Estimated by a model fitted to DFT

At the ML-r2SCAN+rVV10 level, hexagonal Nb2GaC(0001) on top of hexagonal ScB2(10-11) shows a work of separation (WoS) of 4.13 J/m^2.